Estimates for ideal, clean interfaces

Ca(001)/SiO2(111) (α-cristobalite structure) by ML-estimated r²SCAN+rVV10 (remark: this method failed a lab check: a work of adhesion's change between two substrates) => work of separation 1.46 J/m²
WS2(0001) on NdAlO3(10-11) by ML-estimated r²SCAN+rVV10 => work of separation 0.39 J/m²
Tl2PtCl6(100) on BaTiF6(01-12) by ML-estimated r²SCAN+rVV10 => work of separation 0.17 J/m²
Nb3Pt(111) on CoPt(101) by ML-estimated r²SCAN+rVV10 => work of separation 4.07 J/m²
NaBr(100) on YCuO2(11-22) by ML-estimated r²SCAN+rVV10 => work of separation 0.56 J/m²
Zn(0001) on Ni3P(100) by ML-estimated r²SCAN+rVV10 => work of separation 2.46 J/m²
YScO3(100) on La2SiO5(100) by ML-estimated r²SCAN+rVV10 => work of separation 1.87 J/m²
GdScO3(100) on Sr2Ta2O7(010) by ML-estimated r²SCAN+rVV10 => work of separation 1.39 J/m²
V2AlC(10-10) on SrSe(100) by ML-estimated r²SCAN+rVV10 (remark: this method failed a lab check: work of separation) => work of separation 0.39 J/m²
P42/mnm Ti2N(110) on Fm-3m AgBr(111) by ML-estimated r²SCAN+rVV10 (remark: this method failed a lab check: work of separation) => work of separation 2.82 J/m²
I-42d ZnSiAs2(100) on Fd-3m Si(110) by ML-estimated r²SCAN+rVV10 => work of separation 1.56 J/m²
Sm2O2Se(01-11) on BeO(11-20) by ML-estimated r²SCAN+rVV10 => work of separation 0.82 J/m²
P4/nmm HfSiS(001) on P63mc MoN(10-10) by ML-estimated r²SCAN+rVV10 => work of separation 1.16 J/m²
HfTe3(001) on OsP2(010) by ML-estimated r²SCAN+rVV10 (remark: this method failed a lab check: work of separation) => work of separation 0.68 J/m²
F-43m GaSb(110) on I-42d AgInSe2(101) by ML-estimated r²SCAN+rVV10 => work of separation 0.66 J/m²
Zr2Si(001) on PaAs2(001) by ML-estimated r²SCAN+rVV10 => work of separation 3.07 J/m²